These calculated values have been blurred a little, so none is exact

monoclinic HfO2 [P21/c], Ti on Hf's site next to a vacancy of O | approximate HSE06 | trap level E_t − E_v (0/+): 3.79 eV
wurtzite GaN [P63mc], Fe on Ga's site next to Li on Ga's site | approximate HSE06 | trap level E_t − E_v (2-/-): 1.54 eV